A fitted model's guesses (not calculations):

[ML-HSE] amorphous La39Si39Sc22 oxide (remark: a learned potential made the glass): estimated band gap E_g including band-tail states = 5.6 eV